Estimated by a model fitted to DFT

## monoclinic HfO2, Nb_Hf-W_Hf complex
ML-estimated HSE06 results
remark: shallow levels aren't counted
ε(+3/+2) referenced to the valence band edge: 2.67 eV